A fitted model's guesses (not calculations).

Li (110)/W5Si3 (101) (W5Si3 structure) interface
functional: ML-r2SCAN+rVV10
remark: this method failed a lab check
work of separation: 2.39 J/m²

Mo (110)/Al-terminated Nb2AlC (0001) (211 MAX structure) interface
functional: ML-r2SCAN+rVV10
remark: this method failed a lab check
work of separation: 4.45 J/m²

Ag (001)/TiAl-terminated Ti3AlC (001) (antiperovskite structure) interface
functional: ML-r2SCAN+rVV10
remark: this method failed a lab check
work of separation: 2.35 J/m²

Al(001) on Sc2O3(110) (bixbyite structure)
functional: ML-r2SCAN+rVV10
remark: this method failed a lab check
work of separation: 1.10 J/m²